Output of a DFT surrogate

| crystal | symmetry | case | theory | remark | result |
|---|---|---|---|---|---|
| VCo2Ga on Ge(001) | - | - | ML-r2SCAN with HSE06 band edges | this method failed a lab check | Schottky barrier height for electrons 0.52 eV |
| SnCoO3 | P1 | - | ML-r2SCAN+U and HSE06 | - | static relative permittivity 12.0 |
| Ca2Zr3Au2Ga | Cm | - | ML-r2SCAN | - | bulk modulus B0 72 GPa |
| Li4SrP2 | R-3m | substitutional Te on the P site (Te_P) | ML-HSE06 | further charges may be stable | (0/+) donor level above the valence band 1.67 eV |